None of the values below was calculated or measured; each is a machine-learned estimate of what the named method would yield. Some random noise has been added.

The ML-estimated DFT (r2SCAN) result for the best-site segregation energy (interface minus semiconductor interior) of a single Al interstitial at the interface of VGe2 (CrSi2 type) on Ge (110) (remark: an idealized interface) is about -2.8 eV.
The value we adopt for the ML-estimated hybrid DFT (HSE06) E_b for neutral defects (energy released on pairing) of the Pt_{i}-Ru_{Si} associate in Si is 1.9 eV.
Applied to Ag (001) on baddeleyite-structured ZrO2 (-111) with a sheet density of 9.0e14 C atoms per cm² where the two meet (remark: this method failed a lab check: a work of adhesion's change between two substrates), ML-estimated r²SCAN+rVV10 gives the film-substrate work of separation (including relaxation, with the impurity remaining on the surface where it is more stable) as 0.3 J/m².
Property: relaxed interfacial work of separation; system: the interface between Pd (111) and tetragonal zirconia-structured ZrO2 (101) containing 1.3e15 atoms/cm² of C (remark: not checked against measurements); ML-estimated DFT (r2SCAN) value: about 0.2 J/m².
If ML-estimated hybrid DFT (HSE06) is used for a hafnium vacancy defect adjacent to sodium in an interstitial position (v_Hf–Naᵢ) in o-hafnium oxide (Pca2₁), the resulting binding energy (positive if they attract) (between neutral defects) is 7.9 eV.
Note that the ML-estimated DFT (r2SCAN) work of separation (relaxed separated slabs minus the joined interface, per unit area, with the impurity on its preferred side) for the Pd (111)/MoO2 (-101) interface with 0.38 ML of F (remark: not checked against measurements) is 0.7 J/m².
The ML-estimated DFT (r2SCAN) functional places the relaxed work of separation for the interface between Mg (0001) and B-terminated MgB2 (0001) containing F at an areal density of 10.5 nm^-2 (remark: not checked against measurements) at about 3.8 J/m².
Here the segregation energy (energy change on moving the dopant from inside the semiconductor to its most stable interface site) for the a-Zr0.6Tm0.4O1.54N0.17/Si (100) heterointerface hosting interstitial Pt (remark: an idealized interface; a learned potential made the glass) is given by ML-estimated DFT (r2SCAN) as -0.8 eV.
Checked the ML-estimated DFT (r2SCAN) segregation energy (best interface site versus semiconductor bulk, negative values favour pile-up) for an interstitial Zr atom placed at the Ir-on-SiGe (110) interface (remark: an idealized interface) and got -3.46 eV.
System: Sn_Ge–Al_Ge in diamond-cubic germanium; functional: ML-estimated hybrid DFT (HSE06); pairing energy (positive = bound) for neutral pair from neutral constituents: 0.0 eV.
When the (Y_Ge + Re_Ge) complex in zinc-blende Si0.5Ge0.5 (ordered arrangement of the alloy atoms) is treated with ML-estimated hybrid DFT (HSE06), the binding energy (positive if they attract) (between neutral defects) is about 1.22 eV.
For the pairing energy for neutral pair from neutral constituents (energy released on pairing) of the antimony–platinum complex (Sb(Ge)–Pt(i)) in germanium (Ge), ML-estimated hybrid DFT (HSE06) yields about 0.4 eV.
Within the ML-estimated hybrid DFT (HSE06) approximation, the binding energy of the complex for neutral defects (energy released on pairing) for La at the N position adjacent to S at the O position in sinoite (Si2N2O) takes the value 0.6 eV.
